ML-hybrid DFT (HSE06) predicts that the (100) orthorhombic Be2ZnSe3 surface (space group Fdd2) (from the bulk band edges) has a valence band maximum below the vacuum level of 6.36 eV. ML-r²SCAN+U gives the (01-15) rhombohedral PdCuO2 surface (space group R-3m) (from the bulk band edges) a valence band maximum below the vacuum level of 5.36 eV. ML-hybrid DFT (HSE06) gives the (111) triclinic HfSiO4 surface (space group P-1) (from the bulk band edges) a valence band maximum below the vacuum level of 8.69 eV. ML-hybrid DFT (HSE06) predicts that the (010) surface of Rb2TiSe3 (space group Cmcm) (from the bulk band edges) has a valence band maximum below the vacuum level of 4.13 eV. ML-hybrid DFT (HSE06) gives the (110) cubic Fe6Cd10ZnTe12Se8 surface (space group F-43m) (from the bulk band edges) a valence band maximum below the vacuum level of 5.83 eV. ML-r²SCAN+rVV10 predicts that the (001) tetragonal CO2 surface (space group P42/mnm) (from the bulk band edges) has a valence band maximum below the vacuum level of 8.79 eV. ML-hybrid DFT (HSE06) predicts that the (001) monoclinic HfO5S surface (space group C2/c) (from the bulk band edges) has a valence band maximum below the vacuum level of 9.91 eV. ML-hybrid DFT (HSE06) predicts that the (100) monoclinic C12H6Br2Ge2FeN8 surface (space group C2/c) (from the bulk band edges) has a valence band maximum below the vacuum level of 5.68 eV.